Surrogate-model predictions (not first-principles results).

Task: estimate the ML-DFT-r2SCAN result for Au1 Ca3 La6 N3 O9 (space group P2/m, #10).
Answer: mean electron mass 0.94 m_e

Task: estimate the ML model of the study of adsorption in HSE06+D4 (starting from r2SCAN's structures) result for Al1 Cu1 Ni2(110) surface (space group Fm3̄m, #225).
Answer: adsorption energy of H by HSE06+D4 -0.86 eV